Surrogate-model predictions for possibly hypothetical materials:

At the ML-r2SCAN and r2SCAN+rVV10 level, monoclinic PtS₂O₅ [C2/c] shows a static εr of 5.32.